Estimates from a network trained on simulations for materials that may not exist

| compound | space group | functional | transverse sound speed [km/s] |
|---|---|---|---|
| Y2NiCu3 | Fmmm | ML-r²SCAN | 1.73 |
| Po2Br | P4/mbm | ML-r²SCAN+rVV10 | 1.22 |
| tetragonal NdZn11 | I41/amd, No. 141 | ML-r²SCAN | 2.75 |
| BaFeHfO5 | P-1 | ML-r²SCAN+U | 2.53 |
| monoclinic Be2O5Y2 | C2/m, No. 12 | ML-r²SCAN | 4.24 |
| Rb9In5As8 | Ccce | ML-r²SCAN | 1.63 |
| tetragonal Al6ScZr | P4/mmm, No. 123 | ML-r²SCAN | 4.62 |
| Sr4Ca13Bi3Te2Pd3 | P4/mmm | ML-r²SCAN | 2.15 |